Ti4Pd2S is known to have a room-temperature ML-estimated Debye temperature of 350 K.